Please note that all values here are machine-learned estimates of the indicated method's results, not actual calculations or measurements. Some random noise has been added.

We consider a vacancy with one C and two P on neighbouring lattice sites in Ge, for which the estimated HSE06 total complex binding energy (summed formation energies of the neutral constituents minus that of the neutral cluster) is 3.0 eV.
The entry for a Co–La defect pair (Coᵢ–La_Ge) in zinc-blende Si₀.₅Ge₀.₅ (ordered arrangement of the alloy atoms) records the estimated HSE06 pairing energy (positive if bound) for neutral defects as 2.47 eV.
The entry for Na on a lattice site complexed with Na at an interstitial site in diamond-cubic Ge (#227) records the estimated HSE06 association energy (neutral defects, positive = bound) as 1.98 eV.
For reference, the estimated HSE06 pairing energy (neutral pair from neutral constituents, positive means attraction) for the Zn_Si-Liᵢ complex in zinc blende SiGe (F-43m, chemically ordered alloy) is 1.5 eV.
Note that the estimated HSE06 cluster binding energy (isolated neutral vacancy and dopants minus the neutral cluster) for a dopant-vacancy complex of composition Sn2MgV in diamond cubic Si (Fd-3m) is 3.9 eV.
In the case of a monovacancy with four C substituted in its first shell in Si-I after capturing the Pt interstitial, the trap binding energy (last interstitial only, all species neutral, positive if trapped) from estimated HSE06 is about 1.2 eV.
For a complex of one vacancy and one Zn and one S on adjoining lattice sites in Si, the estimated HSE06 overall cluster binding energy (all species neutral, positive when more stable than the fully separated parts) is 4.88 eV.
When substitutional Ca paired with substitutional Al in silicon-I is treated with estimated HSE06, the pairing energy (neutral pair from neutral constituents, positive if bound) is 1.6 eV.
For the W_{i}-As_{Ge} complex in zinc-blende SiGe (ordered alloy phase), the pairing energy for neutral pair from neutral constituents (> 0 is attractive) expected from estimated HSE06 is 0.3 eV.
Using estimated HSE06, we find that the association energy (neutral defects, > 0 is attractive) for a pair made of fluorine in an interstitial position and substitutional yttrium in Si (silicon) is 2.16 eV.
As for the complex formed when interstitial Li joins the N3V cluster in Si (remark: all defects neutral), the incremental interstitial binding energy with estimated HSE06 comes out at 2.1 eV.
The estimated HSE06 cluster binding energy (isolated neutral vacancy and dopants minus the neutral cluster) for a vacancy with one P and one Se on neighbouring lattice sites in diamond-cubic germanium (Fd-3m) is 3.47 eV.
Within the estimated HSE06 approximation, the pair binding energy (energy released on pairing) for neutral defects for Re substituting for Si next to Mn substituting for Si (ReSi–MnSi) in zinc blende Si0.5Ge0.5 (ordered arrangement of the alloy atoms) takes the value 0.8 eV.
Evaluating the E_bind (neutral defects, energy cost of separating the pair) for cobalt at an interstitial site complexed with strontium replacing silicon in zinc blende Si₀.₅Ge₀.₅ (an ordered alloy) with estimated HSE06 gives about 2.1 eV.
Applied to the As3V complex in diamond-cubic Ge (Fd-3m) after capturing the H interstitial, estimated HSE06 gives the neutral-interstitial binding energy as 2.3 eV.
